Machine-learning estimates, not calculations

When interstitial Cr next to interstitial Li in polar orthorhombic HfO2 [Pca21] is calculated with estimated HSE06, the binding energy (positive if they attract) (Fermi level at the conduction band's bottom) is 0.32 eV.

When C on N's site next to P on Al's site in wurtzite AlN is calculated with estimated HSE06, the defect-pair binding energy for C_N(-1) + P_Al(0) → C_N–P_Al(-1) is 1.04 eV.

We ran estimated HSE06 on Cl at an As site next to Lu replacing a Ga atom in zinc-blende GaAs and found that its binding energy at E_F = mid-gap is 0.41 eV.

We ran ML-HSE06 on the Cd_Al-V_Al pair in α-Al2O3 [R-3c] and found that its binding energy in the neutral charge state is 0.97 eV.

When Be on Zn's site next to interstitial H in zinc-blende ZnS is calculated with surrogate HSE06, the complex binding energy for total charge +1 is 0.54 eV.

We ran estimated HSE06 on the Ca_Ga substitutional defect paired with the Nb_Ga substitutional defect at nearest-neighbour distance in wurtzite GaN and found that its binding energy with pair and constituents neutral is 2.93 eV.

When the first-neighbour pair formed by one Al atom in place of a host Ge atom and the La_Ge substitutional defect in quartz-type GeO2 is calculated with ML-HSE06, the Fermi-level-dependent binding energy at the conduction band's bottom is -0.68 eV.

When the V_As defect immediately neighbouring a vacant As site in CuAu-type InGaAs2 (an ordered alloy) is calculated with estimated HSE06, the reaction energy gain for v_As(+1) + v_As(+1) + 2 e⁻ → v_As–v_As(0) is 0.23 eV.

When a N interstitial beside Zn replacing a Si atom in silicon is calculated with ML-predicted HSE06, the binding energy (positive if they attract) (between neutral defects) is 1.73 eV.

When Li on Ga's site next to interstitial Cu in β-Ga2O3 is calculated with ML-predicted HSE06, the reaction energy gain for Li_Ga(-1) + Cu_i(+2) → Li_Ga–Cu_i(+1) is 2.34 eV.

When the C_B-Cl_i complex in h-BN [P63/mmc] is calculated with ML-predicted HSE06, the neutral-state association energy is 2.55 eV.

We ran ML-predicted HSE06 on one Ga atom in place of a host Ge atom as a nearest neighbour of a single Be atom replacing Ge in SiGe, ordered as zinc blende (the real alloy is random) and found that its binding energy (positive if they attract) (Fermi level at the conduction band's bottom) is -0.63 eV.

When the first-neighbour pair formed by Be at a site normally held by Sn and one O atom in an interstitial position in α-SnO [P4/nmm] is calculated with surrogate HSE06, the binding energy (positive if they attract) (Be_Sn(-1) + O_i(0) → Be_Sn–O_i(-1)) is 0.72 eV.

We ran ML-predicted HSE06 on Li at a site normally held by Y directly beside Zr occupying one Y site in bixbyite Y2O3 and found that its binding energy associated with Li_Y(0) + Zr_Y(+1) → Li_Y–Zr_Y(+1) is 0.35 eV.

When Y in place of one In atom beside substitutional O on the Ga sublattice in InGaZnO4 [P2/m] (an ordered alloy) is calculated with estimated HSE06, the pair binding energy (O_Ga(+1) + Y_In(0) → O_Ga–Y_In(+1)) is 0.38 eV.

We ran ML-HSE06 on a complex of Be substituting for Mg and Li replacing a Mg atom in rock-salt MgO and found that its binding energy (positive if they attract) (between neutral defects) is 0.81 eV.

We ran ML-predicted HSE06 on the nearest-neighbour pair of the Be_i defect and Se at a site normally held by P in cubic InP [F-43m] and found that its charge-conserving binding energy for Se_P(+1) + Be_i(+2) → Se_P–Be_i(+3) is -0.86 eV.

We ran surrogate HSE06 on a magnesium atom occupying a carbon site paired with titanium replacing a carbon atom in cubic diamond (C) and found that its pair binding energy at total charge -2 is 0.74 eV.

When a Ge_Ga substitution next to nitrogen on the phosphorus site in zinc-blende GaP [F-43m] is calculated with ML-estimated HSE06, the binding energy (positive if they attract) (Ge_Ga(+1) + N_P(0) → Ge_Ga–N_P(+1)) is -0.13 eV.

When the La_In-Mg_In pair in bixbyite In2O3 is calculated with ML-estimated HSE06, the Fermi-level-dependent binding energy at mid-gap is 0.09 eV.

When the Se_N substitutional defect adjacent to the Ti_Si substitutional defect in β-Si3N4 is calculated with estimated HSE06, the binding energy (positive if they attract) (Se_N(+1) + Ti_Si(-1) → Se_N–Ti_Si(0)) is 1.16 eV.

When a P_Mo substitution beside substitutional lithium on the molybdenum sublattice in bulk 2H-MoS2 is calculated with ML-HSE06, the binding energy of the 0 complex is 0.99 eV.

When a nearest-neighbor pair of a Sr_Zn substitution and gallium substituting for zinc in B4 ZnO is calculated with ML-predicted HSE06, the binding energy evaluated at the conduction band's bottom is 0.05 eV.